Properties predicted by machine learning for real and hypothetical materials:

We ran ML-DFT (r2SCAN) on Pb7Bi7Zr3La7O44 [P-31c, no. 163] (for T = 300 K) and found that its median lifetime (heat carriers) is 10 ps.
When Y3Ag3Sb4 [I-43d] (at 300 K) is calculated with ML-DFT (r2SCAN), the median lifetime (heat carriers) is 12 ps.
When AgTbCdTe3 [Cmcm, no. 63] (for T = 300 K) is calculated with ML-r2SCAN+rVV10, the median lifetime (heat carriers) is 16 ps.
When IrMoMn3BaO10 [P1, no. 1] (for T = 300 K) is calculated with ML-r2SCAN+U, the median lifetime (heat carriers) is 7 ps.
We ran ML-DFT (r2SCAN) on AgLiGa2Se4 [I-4] (at 300 K) and found that its median lifetime (heat carriers) is 28 ps.
When sodium hexafluoroindate (Na3InF6) [R-3, no. 148] (for T = 300 K) is calculated with ML-DFT (r2SCAN), the median lifetime (heat carriers) is 7 ps.
When Hg3SnSe2F6 [P-3m1] (at 300 K) is calculated with ML-r2SCAN+rVV10, the median lifetime (heat carriers) is 10 ps.
When cadmium selenide (CdSe) [P6422, no. 181] (for T = 300 K) is calculated with ML-r2SCAN+rVV10, the median lifetime (heat carriers) is 10 ps.
When ordered Sr0.5Ca0.5MgZnF6 [P21, no. 4] (for T = 300 K) is calculated with ML-r2SCAN+U, the median lifetime (heat carriers) is 3.8 ps.
We ran ML-DFT (r2SCAN) on V6Ba7TeO24 [P21, no. 4] (for T = 300 K) and found that its median lifetime (heat carriers) is 3.5 ps.
When Y4As2O3 [C2/m, no. 12] (for T = 300 K) is calculated with ML-DFT (r2SCAN), the median lifetime (heat carriers) is 10 ps.
We ran ML-r2SCAN+U on Ni3Co4FeMnO12 [P-1, no. 2] (for T = 300 K) and found that its median lifetime (heat carriers) is 19 ps.
When HfIn2ZnN4 [I-42m, no. 121] (for T = 300 K) is calculated with ML-DFT (r2SCAN), the median lifetime (heat carriers) is 60 ps.
We ran ML-r2SCAN+rVV10 on SmCsS2 [R-3m, no. 166] (for T = 300 K) and found that its median lifetime (heat carriers) is 13 ps.
We ran ML-r2SCAN+rVV10 on ordered BaTe0.2Se0.8 [I4/m, no. 87] (for T = 300 K) and found that its median lifetime (heat carriers) is 17 ps.
We ran ML-r2SCAN+rVV10 on CuBiSe2 [Pnma, no. 62] (for T = 300 K) and found that its median lifetime (heat carriers) is 29 ps.
When Zr4O5N2 [I4cm, no. 108] (for T = 300 K) is calculated with ML-DFT (r2SCAN), the median lifetime (heat carriers) is 15 ps.
We ran ML-r2SCAN+rVV10 on Li5PS4Cl2 [Amm2, no. 38] (for T = 300 K) and found that its median lifetime (heat carriers) is 5 ps.
We ran ML-r2SCAN+rVV10 on AgLaBaSe2S [Cmcm, no. 63] (for T = 300 K) and found that its median lifetime (heat carriers) is 13 ps.
We ran ML-DFT (r2SCAN) on rubidium uranate (Rb2UO4) [P6422, no. 181] (for T = 300 K) and found that its median lifetime (heat carriers) is 2.7 ps.
When RhSeCl [C2/m] (at 300 K) is calculated with ML-r2SCAN+rVV10, the median lifetime (heat carriers) is 19 ps.
When SnGe2S3 [P63mc, no. 186] (for T = 300 K) is calculated with ML-r2SCAN+rVV10, the median lifetime (heat carriers) is 5 ps.
When Sr3Al(BO3)3 [R-3] (at 300 K) is calculated with ML-DFT (r2SCAN), the median lifetime (heat carriers) is 8 ps.
When NiCuF4 [P21/c, no. 14] (for T = 300 K) is calculated with ML-r2SCAN+rVV10, the median lifetime (heat carriers) is 5 ps.
We ran ML-DFT (r2SCAN) on Al2GeO5 [Cmcm, no. 63] (for T = 300 K) and found that its median lifetime (heat carriers) is 8 ps.
We ran ML-DFT (r2SCAN) on calcium pyrovanadate (Ca2V2O7) [P21212, no. 18] (for T = 300 K) and found that its median lifetime (heat carriers) is 4.0 ps.
We ran ML-DFT (r2SCAN) on potassium indium tungstate (KInW2O8) [P-1, no. 2] (for T = 300 K) and found that its median lifetime (heat carriers) is 5 ps.
We ran ML-r2SCAN+U on Sc2FeYO6 [P63/mmc, no. 194] (for T = 300 K) and found that its median lifetime (heat carriers) is 11 ps.
We ran ML-DFT (r2SCAN) on RbNaV2O6 [C2/c] (at 300 K) and found that its median lifetime (heat carriers) is 1.8 ps.
When Mn5Ac4Se4O24 [Cm, no. 8] (for T = 300 K) is calculated with ML-r2SCAN+U, the median lifetime (heat carriers) is 10 ps.
We ran ML-r2SCAN+rVV10 on Ra2SrTe3 [P-3m1] (at 300 K) and found that its median lifetime (heat carriers) is 16 ps.
When Ra2GeS3F2 [Pnma, no. 62] (for T = 300 K) is calculated with ML-DFT (r2SCAN), the median lifetime (heat carriers) is 23 ps.